Values estimated by a neural network for possibly hypothetical materials (not first-principles results)

We ran ML-DFT-r2SCAN on Fe2F7 in Imma and found that its G-modulus is 22.6 GPa.
When Sr7La7Y2Ga14Rh in P21/m is calculated with ML-DFT-r2SCAN, the ΔHf is -0.58 eV atom⁻¹.
When Zr2InSiN5 in No. 13 is calculated with ML-DFT-r2SCAN, the clamped-ion permittivity ε∞ computed with the r2SCAN functional is 7.53.
We ran ML-r2SCAN with HSE06 band edges on N_O in copper scandium oxide (CuScO2) in No. 194 (remark: further charges may be stable) and found that its charge-state transition level (0/−) referenced to the VBM is 0.72 eV.
When the tetragonal Ti5Si4 (001)/monoclinic TaON (11-1) interface is calculated with ML-r2SCAN+rVV10 (remark: this method failed a lab check), the work of separation is 2.54 J/m2.
We ran ML-DFT-HSE06 on the C6H12PN3(11-20) surface in No. 160 (from the bulk band edges) and found that its IP is 5.47 eV.
When SnCrSbO6 in No. 125 is calculated with ML-r2SCAN+U, the mh* is 7.7 m0.
When amorphous Co94Ge6 oxide is calculated with ML-r2SCAN with HSE06's shift (remark: a learned potential made the glass; this method failed a lab check), the estimated Eg (Tauc) is 3.65 eV.
When H_i in Ga7InO12 in No. 2 is calculated with ML-DD-RSH-CAM (remark: further charges may be stable), the charge-state transition level (+/0) referenced to the VBM is 5.39 eV.
We ran ML-DFT-PBEsol on Ce6Pd6P17 in I-43m and found that its G-modulus is 57 GPa.
When NbNi2Se3 (2L) is calculated with ML-r2SCAN+rVV10 (remark: this method failed a lab check), the work of separation is 0.350 J/m2.
When Pd6BaO8 in No. 225 is calculated with ML-DFT-r2SCAN, the K0 is 140 GPa.